To the reader: each result here is what a machine-learned model estimates the named functional would give, not a calculation or measurement. Some random noise has been added.

The ML-predicted HSE06 number for the binding energy (neutral pair relative to its separate neutral parts, positive if bound) of a complex of the Pd_i defect and Ta occupying one Zn site at nearest-neighbour separation in zinc-blende ZnTe is about 1.1 eV.
Density functional theory with ML-predicted HSE06 puts the pair dissociation energy (energy needed to split the neutral pair into isolated neutral defects) for Ga substituting for W immediately neighbouring substitutional F on the S site in bulk 2H-WS2 at 1.6 eV.
The predicted association energy (energy released on pairing, with all species neutral) for interstitial Cr adjacent to an extra Cl atom between lattice sites in litharge-type SnO, using ML-predicted HSE06, is 0.26 eV.
The ML-predicted HSE06 data give the binding energy (energy released when two neutral defects form a neutral pair) for Mo at an interstitial site immediately neighbouring a single Nb interstitial in 4H-SiC as 3.2 eV.
ML-predicted HSE06 | Mg occupying one Mo site next to substitutional Sn on the Mo site in bulk 2H-MoS2 | pair binding energy (neutral charge states, negative if unbound) | about 0.9 eV
Within ML-predicted HSE06, the pair binding strength (energy by which the neutral pair lies below its separate neutral constituents) for the 1NN complex of interstitial Na with a single Cl interstitial in AlN comes to 4.4 eV.
According to ML-predicted HSE06, the pair dissociation energy (energy needed to split the neutral pair into isolated neutral defects) for one H atom in place of a host S atom paired with one B atom adsorbed on the sheet at nearest-neighbour distance in monolayer MoS2 equals 2.3 eV.
The short answer is that the ML-predicted HSE06 pair binding strength (energy by which the neutral pair lies below its separate neutral constituents) for a pair of adjacent defects in zinc-blende ZnS comprising Zr at an interstitial site and the H-on-S substitution is 3.3 eV.
The ML-predicted HSE06 prediction for the complex binding energy (sum of the two neutral formation energies minus that of the neutral pair) of the 1NN complex of an extra O atom between lattice sites with substitutional P on the In site in InGaZnO4 is 3.30 eV.
For the neutral-state binding energy of the Sc_i defect adjacent to Sc at a site normally held by B in BAs (F-43m), ML-predicted HSE06 yields 1.71 eV.
The binding energy (energy released when two neutral defects form a neutral pair) obtained with ML-predicted HSE06 for the 1NN complex of Zn occupying one B site with Zr substituting for B in BAs (F-43m) is 2.2 eV.
Q: What is the ML-predicted HSE06 neutral-pair binding energy (positive when the pair is more stable than its separate neutral parts) for the Hf_i defect next to Mo on the Ti sublattice in TiO2 (I41/amd)? A: 2.51 eV.
